1. In0.5625Al0.4375As0.3125Sb0.6875/InAs on GaSb(110): ML-HSE06+SOC (remark: this method failed a lab check) electron barrier from the first layer into the second -1.0 eV
2. interface of In0.875Al0.125As0.3125P0.6875 with AlPSb (6.25% Sb) grown on GaAs(001): ML-HSE06+SOC (remark: this method failed a lab check) electron barrier from the first layer into the second -0.1 eV
3. CdS/In0.625Al0.375As0.5625P0.4375 on InP(001): ML-HSE06+SOC (remark: this method failed a lab check) electron barrier from the first layer into the second 0.5 eV
4. Al0.5625Ga0.4375N/Mg0.375Cd0.125Zn0.5O on ZnO(0001): ML-HSE06+SOC (remark: this method failed a lab check) electron barrier from the first layer into the second -0.8 eV
5. interface of SiGe (90.625% Ge) with Zn0.875Mg0.125S0.0625Se0.9375 grown on In0.1875Al0.8125As(110): ML-HSE06+SOC (remark: this method failed a lab check) electron barrier from the first layer into the second 0.2 eV
6. interface of In0.125Al0.6875Ga0.1875As with In0.25Ga0.75As0.0625P0.9375 grown on GaAs(001): ML-HSE06+SOC (remark: this method failed a lab check) electron barrier from the first layer into the second 0.0 eV
7. interface of ZnCdSe (50% Zn) with Cd0.625Mg0.375S0.0625Se0.9375 grown on InP(001): ML-HSE06+SOC (remark: this method failed a lab check) electron barrier from the first layer into the second 0.1 eV
8. interface of SiSn (9.375% Sn) with SiGe (18.75% Ge) grown on Si0.75Ge0.25(001): ML-HSE06+SOC (remark: this method failed a lab check) electron barrier from the first layer into the second 0.0 eV
9. interface of AlAs with AlAsP (25% P) grown on GaP(110): ML-HSE06+SOC (remark: this method failed a lab check) electron barrier from the first layer into the second 0.0 eV
10. interface of ZnMgSe (50% Zn) with HgZnS (12.5% Hg) grown on GaSb(001): ML-HSE06+SOC (remark: this method failed a lab check) electron barrier from the first layer into the second -0.6 eV
11. interface of Si0.75Ge0.15625Sn0.09375 with SiGe (3.125% Ge) grown on Si0.75Ge0.25(001): ML-HSE06+SOC (remark: this method failed a lab check) electron barrier from the first layer into the second -0.2 eV
12. interface of ZnCdSe (68.75% Zn) with InAlP (25% In) grown on AlAs0.4375P0.5625(001): ML-HSE06+SOC (remark: this method failed a lab check) electron barrier from the first layer into the second 0.2 eV